According to ML-DFT (r2SCAN), hexagonal Hf4AuPN2 (P-6m2) has an ε″ (interband, 5 eV) of 6.63.